CaWO₄(001) with a Ca₂Sn(100) overlayer by ML-r2SCAN+rVV10 with HSE06 band edges → valence-band offset (Ca₂Sn minus CaWO₄) 5.41 eV
Ba₆Hf₄O₁₃(113) in P4/mmm, no. 123 by ML-DFT-r2SCAN → E_vac − E_F 2.30 eV
ThO₂(110) with a LaGaO₃(110) overlayer by ML-r2SCAN+rVV10 with HSE06 band edges → valence-band offset (LaGaO₃ minus ThO₂) -0.30 eV
Al₀.₆₂₅Ga₀.₃₇₅As₀.₆₂₅Sb₀.₃₇₅/Ga₀.₄₃₇₅Al₀.₅₆₂₅As interface on GaAs(001) by ML-HSE06 + spin-orbit coupling (remark: this method failed a lab check) → conduction-band offset (Al₀.₅₆₂₅Ga₀.₄₃₇₅As minus Al₀.₆₂₅Ga₀.₃₇₅As₀.₆₂₅Sb₀.₃₇₅) 0.09 eV
CeAuAl₃ in I4mm, no. 107 by ML-DFT-r2SCAN → predicted bandgap energy 0.00 eV
amorphous SiO2/HfO2 with an oxide layer of 75% P and 25% Yb by ML-DFT-r2SCAN (remark: a learned potential made the glass; this method failed a lab check; the HfO2 is largely crystalline) → threshold voltage shift ΔV_th -0.346 V
PbSn0.75Ti0.25O3/NaNbO3 on BaTiO3(001) by an ML model of a dielectric-dependent hybrid + spin-orbit coupling (remark: this method failed a lab check) → valence-band offset (PbSn₀.₇₅Ti₀.₂₅O₃ minus NaNbO₃) 0.53 eV
LaPO₄ in P2₁/c, no. 14, neutral point defect V_O, O-rich by ML-r2SCAN+rVV10 → energy of formation 4.92 eV
Os₁₂Li₂As₇ in R3̄, no. 148 by ML-DFT-r2SCAN → heat of formation 0.09 eV per atom
AgCd₂GaS₄ in Pmn2₁, no. 31, point defect Co_Ga by ML-DFT-HSE06 (remark: further charges may be stable) → (+1/0) charge transition level above the VBM 0.01 eV
Fe₃Si/Ga₂AsSb(001) Schottky junction by ML-DFT-r2SCAN → interfacial energy 2.00 J/m2
Cs4RbK3F8 in R-3m by ML-DFT-HSE06 → predicted bandgap energy 7.42 eV
face-centered cubic W, dilute Sn impurity by ML-DFT-r2SCAN → solution energy relative to the elemental solute 1.84 eV
Li₂TiAg₂Te₂O₂ in C2/c, no. 15 by ML-r2SCAN+rVV10 → predicted bandgap energy 1.01 eV
Hf₃TiN₅ in Cm, no. 8 by ML-DFT-r2SCAN → electron-phonon resistivity at 300 K 64 uOhm cm
Nb₂O₅(001) with a ScF₃(110) overlayer by ML-r2SCAN+rVV10 with HSE06 band edges → valence-band offset (ScF₃ minus Nb₂O₅) -2.35 eV
a-Hf₁₅.₅Ta₁₃In₃.₂O₆₈.₃ by ML-r2SCAN+rVV10 (remark: a learned potential made the glass) → modulus of elasticity 121 GPa
WS₂ monolayer on a Tl(101̄0) electrode by ML-r2SCAN+rVV10 → energy per unit area to separate the interface into unrelaxed slabs 0.40 J/m2
CuInS₂(101) with a RbLaSe₂(0001) overlayer by ML-r2SCAN+rVV10 with HSE06 band edges → valence-band offset (RbLaSe₂ minus CuInS₂) 1.09 eV
PuNb₂C in R3̄m, no. 166 by ML-r2SCAN, quasi-harmonic to first order → r2SCAN-calculated average linear thermal expansivity at T = 300 K 6.4 ppm/K
Ga₇GeAs₃S₄(011̄2) in R3m, no. 160 by ML-DFT-r2SCAN → specific surface energy 0.67 J/m2
Sr3P2S8 in P-3m1 by ML-DFT-r2SCAN → m_e* 0.52 m₀
AgFeNb₂O₇(010) in P1̄, no. 2, from the bulk band edges by ML-r2SCAN+U → valence band maximum below the vacuum level 6.36 eV
Mg₂Zn₂CdCu₂NiIr₈ in I4mm, no. 107 by ML-DFT-r2SCAN → predicted bandgap energy 0.00 eV